Estimated by a model fitted to DFT

crystal & symmetry & system & functional & remark & result \\
\hline
tungsten diselenide & P6$_3$/mmc & B$_{i}$ diffusion, bulk 2H, charge state -1 & ML-HSE06 hybrid DFT & - & migration barrier 1.29 eV \\
alpha-quartz SiO2 & P3221 & P on O's site next to interstitial N & estimated HSE06 hybrid DFT & shallow levels aren't counted & (+3/+4) transition level above the valence band 0.17 eV \\
germanium & - & Cr interstitial complexed with a monovacancy & estimated HSE06 hybrid DFT & - & pair binding energy for (V$_{Ge}$-Cr$_{i}$)$^{-2}$ formed from V$_{Ge}^{-3}$ + Cr$_{i}^{+1}$ (energy released on pairing) 2.58 eV \\
beta-Si3N4 & P63/m & Hf on Si's site next to I on N's site & ML-predicted HSE06 hybrid DFT & shallow levels aren't counted & (0/+1) donor level above the valence band 3.21 eV \\
monoclinic hafnium oxide & P2$_1$/c & Ni interstitial complexed with Cd substituting for Hf & surrogate HSE06 hybrid DFT & - & pair binding energy for neutral defects (energy released on pairing) 4.97 eV \\
4H-silicon carbide & P6$_3$mc & vanadium interstitial complexed with P substituting for Si & ML-HSE06 hybrid DFT & - & pair binding energy for Fermi energy at the conduction band edge (energy released on pairing) 1.03 eV \\
baddeleyite (zirconia) & - & Ti substituting for Zr complexed with As substituting for Zr & ML-predicted HSE06 hybrid DFT & - & pair binding energy for (As$_{Zr}$-Ti$_{Zr}$)$^{-2}$ formed from As$_{Zr}^{-1}$ + Ti$_{Zr}^{-1}$ (energy released on pairing) 0.03 eV \\
zinc-blende GaAs & F-43m & Si on As's site next to interstitial K & ML-HSE06 hybrid DFT & - & pair binding energy for (Si$_{As}$-K$_{i}$)$^{0}$ formed from Si$_{As}^{-1}$ + K$_{i}^{+1}$ (energy released on pairing) 0.39 eV \\
diamond (carbon) & - & Hf–vacancy pair & ML-predicted HSE06 hybrid DFT & - & pair binding energy for (Hf$_{C}$-V$_{C}$)$^{+1}$ formed from Hf$_{C}^{0}$ + V$_{C}^{+1}$ (energy released on pairing) 7.88 eV \\
indium phosphide & - & interstitial In complexed with Be substituting for In & estimated HSE06 hybrid DFT & - & pair binding energy for Fermi energy at the conduction band edge (energy released on pairing) 1.05 eV \\
beryllium oxide & P6$_3$mc & vacancy-mediated Sr diffusion on the Be sublattice, wurtzite, charge state -2 & ML-estimated r2SCAN meta-GGA & - & migration barrier 2.47 eV \\
IGZO & P2/m & Hf substituting for In complexed with Be substituting for Ga, alloy with ordered site occupancy & ML-estimated HSE06 hybrid DFT & - & pair binding energy for (Be$_{Ga}$-Hf$_{In}$)$^{+2}$ formed from Be$_{Ga}^{+1}$ + Hf$_{In}^{+1}$ (energy released on pairing) -0.11 eV \\